Calculated results with some random noise added

- zinc-blende cadmium telluride, interstitial Ar diffusion, q = 0: approximate DFT (r2SCAN) migration barrier (in all three dimensions) 1.11 eV
- ordered Hf0.5Zr0.5O2 (Pc, monoclinic), Ta–Sc defect pair (Ta_Hf–Sc_Hf), modeled as an ordered alloy: approximate hybrid DFT (HSE06) binding energy (positive if they attract) (Sc_Hf(0) + Ta_Hf(+1) → Sc_Hf–Ta_Hf(+1)) 0.16 eV
- ordered zinc-blende In0.5Ga0.5As, interstitial Zn diffusion, q = +2: approximate DFT (r2SCAN) migration barrier (within the (0 0 1) plane) 0.92 eV
- monoclinic hafnium oxide, Ta–S defect pair (Ta_Hf–S_O): approximate hybrid DFT (HSE06) (remark: a level of S_O–Ta_Hf may be missing) transition level above valence band (+1/0) 3.57 eV
- m-zirconia, H–La defect pair (H_i–La_Zr): approximate hybrid DFT (HSE06) transition level above valence band (0/-2) 3.94 eV
- α-quartz germanium dioxide, interstitial Cr diffusion, q = +3, unpaired electrons: 3: approximate DFT (r2SCAN) migration barrier (along [0 0 1]) 0.73 eV
- alpha-alumina (R-3c, rhombohedral), La–F defect pair (La_Al–F_O): approximate hybrid DFT (HSE06) binding energy (positive if they attract) (F_O(-1) + La_Al(0) → F_O–La_Al(-1)) 1.17 eV
- bixbyite indium oxide, Sn–C defect pair (Sn_In–C_O): approximate hybrid DFT (HSE06) (remark: C_O–Sn_In(+7) has rearranged away from the named sites; C_O–Sn_In(+7) may not be converged; C_O–Sn_In(+5) may not be converged) transition level above valence band (+7/+5) 0.18 eV
- cubic boron arsenide, Si–As defect pair (Si_B–As_B): approximate hybrid DFT (HSE06) binding energy (positive if they attract) (As_B(+1) + Si_B(+1) → As_B–Si_B(+2)) -0.31 eV
- bulk 2H-tungsten disulfide, interstitial Ni diffusion, q = 0: approximate hybrid DFT (HSE06) migration barrier (within the (0 0 1) plane) 1.04 eV
- low quartz (silica), H–F defect pair (H_i–F_i): approximate hybrid DFT (HSE06) (remark: F_i can rearrange into a lower defect) binding energy (positive if they attract) (F_i(-1) + H_i(+1) → F_i–H_i(0)) 2.3 eV
- diamond cubic silicon (Fd-3m, cubic), Fe–C defect pair (Fe_i–C_Si): approximate hybrid DFT (HSE06) binding energy (positive if they attract) (Fermi level at the valence band's top) 0 eV
- 4H-SiC (P63mc), Ga on Si's site next to vanadium (V, which isn't a vacancy) on Si's site: approximate hybrid DFT (HSE06) binding energy (positive if they attract) (between neutral defects) 1.01 eV
- wurtzite aluminum nitride (P63mc, hexagonal), vacancy–S defect pair (V_N–S_N): approximate hybrid DFT (HSE06) transition level above valence band (-1/-2) 4.93 eV
- ZnSe (F-43m), Sb migration by the interstitial mechanism, zinc-blende, charge +1: approximate DFT (r2SCAN) migration barrier (in all three dimensions) 0.66 eV
- rhombohedral yttrium oxyfluoride, interstitial W diffusion, q = +2: approximate DFT (r2SCAN) (remark: In r2SCAN the search met a form with two or more host atoms on other elements' sites, 3.1 eV under the path's top) migration barrier (within the (0 0 1) plane) 4.07 eV
- hexagonal boron nitride, interstitial Ta diffusion, q = +2, unpaired electrons: 3: approximate DFT (r2SCAN) migration barrier (within the (0 0 1) plane) 1.69 eV
- fcc nickel, V_Ni-mediated Au_Ni diffusion: approximate DFT (r2SCAN) migration barrier (in all three dimensions) 1.49 eV
- rhombohedral lanthanum aluminate, vacancy–vacancy defect pair (V_O–V_Al): approximate hybrid DFT (HSE06) (remark: the host may rearrange around v_Al–v_O(+2)) binding energy (positive if they attract) (v_Al(0) + v_O(+2) → v_Al–v_O(+2)) 1.61 eV
- monoclinic gallium oxide, Ge–Be defect pair (Ge_Ga–Be_Ga): approximate hybrid DFT (HSE06) binding energy (positive if they attract) (Be_Ga(0) + Ge_Ga(+1) → Be_Ga–Ge_Ga(+1)) 0.09 eV
- wurtzite gallium nitride (P63mc, hexagonal), Ga–P defect pair (Ga_i–P_N): approximate hybrid DFT (HSE06) binding energy (positive if they attract) (P_N(0) + Ga_i(+1) → P_N–Ga_i(+1)) 0.53 eV
- zinc-blende InP (F-43m), Be on In's site next to C on P's site: approximate hybrid DFT (HSE06) transition level above valence band (-1/-2) -0.02 eV
- carbon (Fd-3m, cubic), substitutional S dopant (S_C): approximate hybrid DFT (HSE06) transition level above valence band (+1/0) 4.05 eV
- YF3 (Pnma), B migration by the interstitial mechanism, orthorhombic, charge +3: approximate DFT (r2SCAN) migration barrier (along [0 1 0]) 0.96 eV